compound  space group  case  functional  remark  result
Ti3Au on an AlN(10-10) substrate  -  -  ML-r2SCAN with HSE06 band edges  this method failed a lab check  electron barrier 2.39 eV
In0.6875Al0.3125As0.8125P0.1875/AlAs interface, pseudomorphic on Al0.8125Ga0.1875As(110)  -  -  ML-HSE06 + spin-orbit coupling  this method failed a lab check  electron barrier from the first layer into the second 0.24 eV
Sr5LaAlHf3Ti2O18  #143  -  ML-DFT (r2SCAN)  without LO-TO splitting  highest zone-center phonon 830 cm-1
I4/mmm In(101) on P4/mmm CoPt(101)  -  -  ML-r2SCAN+rVV10  this method failed a lab check  work of separation 2.43 J/m²
amorphous HfO2 with a GaTi metal gate  -  -  ML-DFT (r2SCAN)  a learned potential made the glass  unrelaxed work of separation 2.26 J/m²
Zr3TiO8  I-42m  interstitial B  an ML model of the study of a defect (r2SCAN, against HSE06's band edges)  further charges may be stable  defect's formation energy in mid-gap, under the growth that favours it -0.78 eV
Ca4PtIn12 intermetallic  #229  -  ML-DFT (r2SCAN)  -  bulk modulus 50.9 GPa
Co25Fe45Zr30 glass  -  -  ML-DFT (r2SCAN)  a learned potential made the glass; the modulus is about 15% above a fully relaxed glass's  Young's modulus 115 GPa
CaSrMgAsSb (010) surface  #36  -  ML-r2SCAN+rVV10  -  surface energy 0.81 J/m2
amorphous Si51Ti27Al22 oxynitride with 33% N  -  -  ML-r2SCAN+rVV10  a learned potential made the glass  density 3.10 g/cm³
lithium magnesium antimonide (Li2MgSb)  #194  -  ML-DFT (r2SCAN)  -  formation energy -0.50 eV/atom
sodium nickel oxide (NaNi2O4)  #74  sodium-site magnesium (Mg_Na)  ML-DD-RSH-CAM  further charges may be stable  transition level above valence band (+1/0) 1.95 eV
monolayer MoTe2 on IrTe2  -  -  ML-r2SCAN+rVV10  -  unrelaxed work of separation 0.35 J/m²
KTbSe2  R-3m  -  ML-r2SCAN+rVV10  without LO-TO splitting  highest zone-center phonon 184 cm-1
Ti3C2Cl2/SnO monolayer contact  -  -  ML-r2SCAN+rVV10 with HSE06 band edges  this method failed a lab check  electron barrier 2.50 eV
cesium niobium fluoride (Cs2NbF6)  #51  -  ML-DFT (r2SCAN)  -  shear modulus 9.8 GPa